Properties predicted by machine learning for real and hypothetical materials:

ML-r²SCAN run on tetragonal barium lanthanum niobium oxide (Ba2LaNbO6) in I4/m finished: ε(0) = 49.6
ML-r²SCAN run on monoclinic MgCrO4·H2O in C2/c finished: ε(0) = 6.6
ML-r2SCAN+U, with HSE06's ε∞ run on KNa2BaFeGe3Si4O18 in P1 finished: ε(0) = 6.9
ML-r2SCAN+U and HSE06 run on tetragonal sodium iron fluoride (NaFeF6) in P42nm finished: ε(0) = 4.69
ML-r2SCANh run on triclinic Ga2BaSiSe6 in P1 finished: ε(0) = 13.0
ML-r²SCAN run on trigonal strontium zinc molybdenum oxide (Sr2ZnMoO6) in P312 finished: ε(0) = 33.4
ML-r2SCAN and PBEsol+U run on tetragonal barium manganese arsenide in I4/mmm finished: ε(0) = 23.1
ML-r2SCANh run on AlAsO3 in R-3 finished: ε(0) = 6.26
ML-r²SCAN run on monoclinic LuCO2F in Pm finished: ε(0) = 8.2
ML-r2SCAN+U and HSE06 run on trigonal Mn3Ba2GeF12 in P-31m finished: ε(0) = 13.8
ML-r²SCAN run on monoclinic UCsO3Br in P21/m finished: ε(0) = 9.6
ML-r2SCAN+U and HSE06 run on monoclinic barium palladium aluminum fluoride (BaPdAlF7) in Cc finished: ε(0) = 8.4
ML-r2SCAN and r2SCAN+rVV10 run on triclinic Cd2Al4TiZrAs8 in P-1 finished: ε(0) = 15.5
ML-r2SCAN and r2SCAN+rVV10 run on monoclinic HfGe2F8 in C2/m finished: ε(0) = 10.8
ML-r2SCAN+rVV10 run on KNaPb2Cl6 in P-3m1 finished: ε(0) = 13.8
ML-HSE06 run on orthorhombic sodium americium oxide (Na5AmO4) in Pmmn finished: ε(0) = 9.2
ML-PBE0 run on orthorhombic Li2NaBO3 in Pmmn finished: ε(0) = 6.9
ML-r²SCAN run on Mg2ScN2H in P3 finished: ε(0) = 18.9
ML-r²SCAN run on LaRhOSe2 in Pca21 finished: ε(0) = 24.4
ML-PBEsol+U run on rhombohedral Ta3Ti3Fe2Ba7NaO24 in R3m finished: ε(0) = 95
ML-r²SCAN run on rhombohedral sodium protactinium phosphide (NaPaP2) in R-3m finished: ε(0) = 24.8
ML-r2SCAN and HSE06 run on Sr2Zn2Sb2O in P63/mmc finished: ε(0) = 16.6
ML-r²SCAN run on Zr2Rh2GeTe in P-4m2 finished: ε(0) = 22.9
ML-r2SCAN+U+rVV10 and HSE06 run on monoclinic strontium vanadium oxide (Sr2V3O9) in P21/m finished: ε(0) = 12.1